Surrogate-model predictions

Within surrogate r²SCAN, interstitial vanadium diffusion in elemental silicon (Si) (1+ charge state) is found to have a migration barrier of 1.42 eV. Within ML-r²SCAN, Mn migration by the interstitial mechanism in Si2N2O (Cmc21) (orthorhombic, charge +2) is found to have a migration barrier of 0.42 eV. Within surrogate r²SCAN, interstitial Ca diffusion in dicopper oxide (Cu2O) (Pn-3m) (cuprite, 2+ charge state) is found to have a migration barrier of 0.3 eV. Within ML-estimated HSE06, v_Si-mediated Li_Si diffusion in carborundum (SiC) (F-43m) (3C, 2- charge state) is found to have a migration barrier of 3.83 eV. Within ML-estimated r²SCAN, v_Y-mediated K_Y diffusion in yttrium(III) oxide (Y2O3) (Ia-3) (bixbyite, 5- charge state) is found to have a migration barrier of 2.47 eV. As migration by the interstitial mechanism in SnO (P4/nmm) (tetragonal, charge +5) was studied in ML-HSE06, where its migration barrier equals 1.33 eV. Within estimated r²SCAN, interstitial C diffusion in zirconium orthosilicate (ZrSiO4) (I4_1/amd) (zircon-type, 4+ charge state) is found to have a migration barrier of 1.96 eV. Interstitial K diffusion in indium(III) phosphide (InP) (1+ charge state) was studied in ML-r²SCAN, where its migration barrier equals 1.17 eV. Within ML-predicted r²SCAN, v_Ti-mediated Bi_Ti diffusion in titanium mononitride (TiN) is found to have a migration barrier of 4.17 eV. Ni migration by the vacancy mechanism in ZrO2 (P21/c) (monoclinic, on Zr's site, paired with a vacancy of Zr, charge +2) was studied in estimated HSE06, where its migration barrier equals 3.03 eV. Interstitial Ti diffusion in aluminium nitride (AlN) (1+ charge state) was studied in ML-estimated HSE06, where its migration barrier equals 2.18 eV. Ge migration by the interstitial mechanism in Al2O3 (C2/m) (θ-phase, charge +2) was studied in ML-estimated r²SCAN, where its migration barrier equals 0.91 eV. Within surrogate r²SCAN, As migration by the vacancy mechanism in SrTiO3 (I4/mcm) (tetragonal, on O's site, paired with a vacancy of O, charge -1) is found to have a migration barrier of 2.35 eV. V_In-mediated W_In diffusion in indium sesquioxide (In2O3) (Ia-3) (bixbyite, neutral charge state) was studied in surrogate r²SCAN, where its migration barrier equals 3.34 eV. Within ML-predicted r²SCAN, Cu migration by the vacancy mechanism in Ge (Fd-3m) (diamond-cubic, on Ge's site, paired with a vacancy of Ge, charge -2) is found to have a migration barrier of 0.84 eV. Ba migration by the interstitial mechanism in WSe2 (P63/mmc) (bulk 2H, charge +2) was studied in ML-HSE06, where its migration barrier equals 1.54 eV.